Estimates, from a fitted model

# ML-estimated high-frequency dielectric constant
Li5Sb8 16.6
RbGeBr5 3.36
Cs7Tc2F15 2.19
Ca2Si2Ag3F15 2.04
copper titanate 4.93
Ba12Sr6Ga2Te3As12 8.0
Sn0.4Ca0.6S 7.3
BaY2Al2O7 3.76